Rough figures, taken from calculations and perturbed at random.

The approximate HSE06 association energy (isolated defects minus complex) for neutral pair from neutral constituents for C incorporated on the O sublattice adjacent to Sr incorporated on the Hf sublattice in HfO2 (No. 29) is 5.64 eV.
For Al incorporated on the Ga sublattice adjacent to In incorporated on the Ga sublattice in monoclinic Ga2O3, we find the approximate HSE06 association energy (isolated defects minus complex) for neutral pair from neutral constituents to be -0.12 eV.
Going by approximate HSE06, the association energy (isolated defects minus complex) for neutral pair from neutral constituents for Al on Ge's site next to Hf on Ge's site in α-quartz GeO2 (P3121) should be 0.2 eV.
For C incorporated on the N sublattice adjacent to Ga incorporated on the Al sublattice in 2H-AlN, approximate HSE06 gives the association energy (isolated defects minus complex) for neutral pair from neutral constituents as 0.0 eV.
Property: association energy (isolated defects minus complex) for neutral pair from neutral constituents; system: Ca incorporated on the Zr sublattice adjacent to Hf incorporated on the Zr sublattice in monoclinic ZrO2 (remark: the host may rearrange around Ca_Zr–Hf_Zr(0); the host may rearrange around Ca_Zr(0)); approximate HSE06 value: -0.21 eV.
Estimated association energy (isolated defects minus complex) for neutral pair from neutral constituents for N on O's site next to Sr on La's site in hexagonal La2O3 (P-3m1) (remark: the host may rearrange around N_O–Sr_La(0)) (approximate HSE06): 0.6 eV.
Modelling Al on Si's site next to P on Si's site in diamond cubic Si (Fd-3m) with approximate HSE06, one finds that the association energy (isolated defects minus complex) for neutral pair from neutral constituents is 2.2 eV.
The association energy (isolated defects minus complex) for neutral pair from neutral constituents obtained with approximate HSE06 for a substitutional Al impurity adjacent to a substitutional As impurity in diamond cubic Si (No. 227) is 1.75 eV.
Evaluating the association energy (isolated defects minus complex) for neutral pair from neutral constituents for S incorporated on the N sublattice adjacent to a N interstitial in wurtzite GaN (No. 186) with approximate HSE06 gives 0.8 eV.
Entry for P incorporated on the Si sublattice adjacent to interstitial H in zinc blende Si0.5Ge0.5 (No. 216, an ordered alloy) (remark: P_Si(+1) can rearrange into a lower defect): approximate HSE06 association energy (isolated defects minus complex) for neutral pair from neutral constituents = 1.5 eV.
The table lists the approximate HSE06 association energy (isolated defects minus complex) for neutral pair from neutral constituents for F on O's site next to interstitial H in ZrSiO4 (I41/amd) as about 3.93 eV.
Property: association energy (isolated defects minus complex) for neutral pair from neutral constituents; system: Zr incorporated on the Al sublattice adjacent to Zr incorporated on the Al sublattice in wurtzite AlN (No. 186); approximate HSE06 value: about 1.54 eV.
For the association energy (isolated defects minus complex) for neutral pair from neutral constituents for Y incorporated on the Hf sublattice adjacent to Y incorporated on the Hf sublattice in monoclinic HfO2, the approximate HSE06 value is about 0.29 eV.
Approximate HSE06 | Ba incorporated on the Hf sublattice adjacent to Si incorporated on the Hf sublattice in baddeleyite-type HfO2 (remark: the host may rearrange around Ba_Hf–Si_Hf(0); the host may rearrange around Ba_Hf(0)) | association energy (isolated defects minus complex) for neutral pair from neutral constituents | about 1.94 eV
In approximate HSE06, the association energy (isolated defects minus complex) for neutral pair from neutral constituents associated with Ge on Si's site next to a vacancy of O in α-quartz SiO2 (P3221) is about 0.86 eV.
